Machine-learning estimates, not calculations

formula	symmetry	system	functional	result
4H-CSi	-	pair made of a Be substitutional on Si and a Sn substitutional on C (Be_{Si}–Sn_{C})	surrogate DFT-HSE06	binding energy (positive if they attract) (Be_Si(0) + Sn_C(+2) → Be_Si–Sn_C(+2)) 3.44 eV
α-quartz SiO2	P3221	C on Si's site next to Te on O's site	estimated DFT-HSE06	binding energy (positive if they attract) (C_Si(0) + Te_O(0) → C_Si–Te_O(0)) 1.73 eV
α-Al2O3	R-3c, #167	pair made of a Ca substitutional on Al and an In substitutional on Al (Ca_{Al}–In_{Al})	surrogate DFT-HSE06	binding energy (positive if they attract) (Fermi level at the conduction band's bottom) -0.46 eV
monoclinic HfO2	P21/c	C on Hf's site next to Se on O's site	ML-DFT-HSE06	binding energy (positive if they attract) (between neutral defects) 2.5 eV